Estimates for ideal, clean interfaces

Crystal & Functional & Remark & Work of separation [J m⁻²] \\
\hline
tetragonal Ni2B(211)/tetragonal ZrO2(001) interface & ML-r2SCAN+rVV10 & this method failed a lab check: work of separation & 1.47 \\
spinel Mg2GeO4(110)/cubic BP(110) interface & ML-r2SCAN+rVV10 & - & 2.09 \\
C2/m Ga4GeO8(001) on Fd-3m MgRh2O4(100) & ML-r2SCAN+rVV10 & - & 2.06 \\
Cmcm CaTi2O4(001) on P213 PdGa(100) & ML-r2SCAN+rVV10 & - & 1.63 \\
orthorhombic PtSi(100)/orthorhombic ScGe2(010) interface & ML-r2SCAN+rVV10 & - & 2.91 \\
cubic LaSb(100)/fcc Ag(111) interface & ML-r2SCAN+rVV10 & - & 1.26 \\
Fm-3m NbC(100) on Fd-3m Ge(110) & ML-r2SCAN+rVV10 & this method failed a lab check: work of separation & 1.3 \\
fcc Au(111)/cubic K2PtCl6(111) interface & ML-r2SCAN+rVV10 & this method failed a lab check: work of separation & 0.5 \\
Re(0001)/rutile-structured ZnF2(100) interface & ML-r2SCAN+rVV10 & this method has passed no lab check, and failed one on pairs that react & 0.78 \\
Pm-3m BaNbO3(111) on P63/mmc WS2(0001) & ML-r2SCAN+rVV10 & this method failed a lab check: work of separation & 1.41 \\
hexagonal Pt2B(0001)/cubic PmPo(100) interface & ML-r2SCAN+rVV10 & - & 2.43 \\
orthorhombic Mo2C(101)/cubic Mo3Ge(111) interface & ML-r2SCAN+rVV10 & - & 5.08 \\
antiperovskite Ti3InN(100)/rock-salt TbAs(100) interface & ML-r2SCAN+rVV10 & - & 2.77 \\
Fm-3m MgO(100) on R-3m RbHoO2(0001) & ML-r2SCAN+rVV10 & - & 0.17 \\
trigonal SrMg2Sb2(10-11)/orthorhombic CrSBr(001) interface & ML-r2SCAN+rVV10 & - & 0.24 \\
L12 VIr3(100)/cubic ThN(100) interface & ML-r2SCAN+rVV10 & - & 3.76 \\